Properties predicted by machine learning for materials that may not exist

| compound | symmetry | theory | remark | highest phonon wavenumber at q = 0 (without LO–TO splitting) [cm-1] |
|---|---|---|---|---|
| C<sub>10</sub>H<sub>16</sub>BrN<sub>2</sub>S<sub>4</sub>Sb | P-1 | ML-r2SCAN+rVV10 | without LO-TO splitting | 3239 |
| MgBeTe<sub>2</sub> | I-42d | ML-r2SCAN meta-GGA | without LO-TO splitting | 439 |
| Ba<sub>2</sub>BiCoO<sub>5</sub> | Pnma | ML-r2SCAN+U | without LO-TO splitting | 672 |
| BaSn2S5 | Pccn | ML-r2SCAN+rVV10 | without LO-TO splitting | 379 |
| Cu<sub>2</sub>ZnO<sub>3</sub> | F222 | ML-r2SCAN+U | without LO-TO splitting | 604 |
| Cs<sub>2</sub>Y<sub>2</sub>O(AsO<sub>4</sub>)<sub>2</sub> | P-1 | ML-r2SCAN meta-GGA | without LO-TO splitting | 893 |
| CrTa<sub>2</sub>O<sub>5</sub>N | Cm | ML-r2SCAN+U | without LO-TO splitting | 900 |
| SnGeSe2 | P213 | ML-r2SCANh | without LO-TO splitting | 221 |
| V3SnPtO9 | P21/c | ML-r2SCAN+U+rVV10 | without LO-TO splitting | 763 |
| Na<sub>3</sub>InN<sub>2</sub> | Ia-3 | ML-r2SCAN meta-GGA | without LO-TO splitting | 533 |
| Mo2FeCsO8 | P-3m1, no. 164 | ML-r2SCAN+U | without LO-TO splitting | 1000 |
| BaSrCu<sub>2</sub>Se<sub>2</sub>S<sub>2</sub> | P1 | ML-r2SCAN meta-GGA | without LO-TO splitting | 327 |
| NaV<sub>6</sub>AgO<sub>16</sub> | P2<sub>1</sub>/m | ML-r2SCAN meta-GGA | without LO-TO splitting | 1060 |
| ScAlTe3 | Cc | ML-r2SCAN+rVV10 | without LO-TO splitting | 353 |
| Cd<sub>9</sub>O<sub>2</sub>Cl<sub>14</sub> | P-3 | ML-r2SCAN meta-GGA | without LO-TO splitting | 517 |
| Sc<sub>2</sub>TiO<sub>5</sub> | C2/c | ML-r2SCAN+U | without LO-TO splitting | 763 |
| CsLu2TiGeTe3 | R-3m | ML-r2SCAN+rVV10 | without LO-TO splitting | 229 |
| alpha-trizinc divanadate | - | ML-r2SCAN0 | without LO-TO splitting | 939 |
| Ca12Sb2Te3Se3S9 | P1 | ML-r2SCAN+rVV10 | without LO-TO splitting | 293 |
| CoAl2Si | Pna21 | ML-r2SCAN meta-GGA | without LO-TO splitting | 454 |
| Sr<sub>2</sub>Mg<sub>2</sub>SnGe | R-3m | ML-r2SCAN meta-GGA | without LO-TO splitting | 250 |
| Rb<sub>3</sub>PtH<sub>5</sub> | P4/mbm | ML-r2SCAN meta-GGA | without LO-TO splitting | 2071 |
| Li<sub>2</sub>PdP<sub>2</sub>O<sub>7</sub> | C2/c | ML-r2SCAN meta-GGA | without LO-TO splitting | 1195 |
| Cu<sub>2</sub>CoCrO<sub>4</sub> | P-3m1 | ML-r2SCAN+U | without LO-TO splitting | 745 |
| NbZnMg6O8 | P4/mmm, no. 123 | ML-r2SCAN+U | without LO-TO splitting | 627 |
| YZn | Pm-3m | ML-r2SCAN meta-GGA | without LO-TO splitting | 147 |
| Mg<sub>4</sub>Zn<sub>12</sub>TeS<sub>15</sub> | R3m | ML-r2SCAN+rVV10 | without LO-TO splitting | 396 |
| Rb2NaSi2H4Rh | P-3m1 | ML-r2SCAN meta-GGA | without LO-TO splitting | 1946 |
| SrSnAs<sub>2</sub> | P-4m2 | ML-r2SCAN meta-GGA | without LO-TO splitting | 211 |
| KLi<sub>7</sub>Ti<sub>4</sub>Se<sub>12</sub> | P-1 | ML-r2SCAN meta-GGA | without LO-TO splitting | 376 |
| SmAlPO<sub>4</sub> | C2 | ML-r2SCAN meta-GGA | without LO-TO splitting | 1003 |
| LiMnAs | P4/nmm | ML-r2SCAN meta-GGA | without LO-TO splitting | 339 |